LaMg3Y2 [P4/mmm] by ML-DFT (r2SCAN) => interband contribution to ε_2 at 3 eV 9.4